Estimates for ideal, clean interfaces

[ML-estimated r2SCAN+rVV10] SrNb₄O₆(001)/Hf₂S(0001): work of separation = 2.49 J/m²
[ML-estimated r2SCAN+rVV10] WB₂(0001)/hexagonal CdS(0001)A (remark: this method failed a lab check: work of separation): work of separation = 3.37 J/m²
[ML-estimated r2SCAN+rVV10] SrCaSn(100)/Si₂N₂O(110): work of separation = 2.27 J/m²
[ML-estimated r2SCAN+rVV10] CsGeI₃(11-20)/MgO(100): work of separation = 0.2 J/m²
[ML-estimated r2SCAN+rVV10] Fm-3m PtIn2(110) on P42/mnm MnF2(110) (remark: this method failed a lab check: work of separation): work of separation = 0.63 J/m²
[ML-estimated r2SCAN+rVV10] PtCoO₂(01-12)/IrSi(010): work of separation = 3.28 J/m²
[ML-estimated r2SCAN+rVV10] YbSi₂(11-20)/InP(111)B (remark: this method failed a lab check: work of separation): work of separation = 1.42 J/m²
[ML-estimated r2SCAN+rVV10] P6/mmm HfB2(10-11) on P6/mmm ScB2(10-11): work of separation = 6.09 J/m²